Properties predicted by machine learning for known or invented materials (not calculations):

Sr2CaTlNb2F14 in Cc / ML-r2SCAN+U / effective hole mass 33 m_e
Al7Ga24YN32 in P1, no. 1 / ML-r2SCAN / effective hole mass 2.10 m_e
CsOAg·3H2O in P21/c, no. 14 / ML-r2SCAN+rVV10 / effective hole mass 8.2 m_e
In5CuTe8 in P-42m, no. 111 / ML-r2SCAN+rVV10 / effective hole mass 0.77 m_e
La3CdAlS7 in P63 / an ML model of a calculation of effective masses (r2SCAN on HSE06's structure, without spin-orbit coupling) / avg. m_h* 1.55 m_e
Mg2P2O7 in C2/m, no. 12 / ML-r2SCAN / effective hole mass 2.79 m_e
Mn2Te2S5O5 in P21/c, no. 14 / ML-r2SCAN / effective hole mass 7.0 m_e
NH4K5Cu4Sn5S17 in I-4m2, no. 119 / ML-r2SCAN+rVV10 / effective hole mass 3.8 m_e
HgCaNa2As2 in Pmc21, no. 26 / ML-r2SCAN / effective hole mass 0.43 m_e
SrLuCuSeS2 in Cmcm / ML-r2SCAN / effective hole mass 0.89 m_e
C4H10N4O2 in C2/c, no. 15 / ML-r2SCAN / effective hole mass 6.0 m_e
Bi3Fe2Li5H10O20 in P21, no. 4 / ML-r2SCAN+rVV10 / effective hole mass 12.4 m_e
FeMgS2 in P-4m2, no. 115 / ML-r2SCAN+rVV10 / effective hole mass 6.8 m_e
InPrRa2Se5 in Cmc21, no. 36 / ML-r2SCAN+rVV10, without spin-orbit coupling, averaged at 300 K / avg. m_h* 1.12 m_e
NaSn2MoF8 in P-1 / ML-r2SCAN+U / effective hole mass 3.9 m_e
ZnRh2SnO6 in Cc / ML-r2SCAN+rVV10 / effective hole mass 4.1 m_e
ZrCs2Te3 in C2/m, no. 12 / ML-r2SCAN / effective hole mass 0.85 m_e
InScSr2O5 in Cmc21, no. 36 / ML-r2SCAN / effective hole mass 4.0 m_e
AlY3N4 in Cmc21, no. 36 / an ML model of a calculation of effective masses (r2SCAN on HSE06's structure, without spin-orbit coupling) / avg. m_h* 1.03 m_e
VPrO4 in P21/c, no. 14 / ML-r2SCAN / effective hole mass 4.8 m_e
K2RbSbS4 in I-42m, no. 121 / ML-r2SCAN+rVV10 / effective hole mass 2.55 m_e
Rb3Br2Cl in P-3m1, no. 164 / ML-r2SCAN+rVV10 / effective hole mass 4.5 m_e
Hf3O3N2 in Cmc21, no. 36 / ML-r2SCAN / effective hole mass 1.85 m_e
ULiNaCl6 in P-31c, no. 163 / ML-r2SCAN+U+rVV10 / effective hole mass 20.9 m_e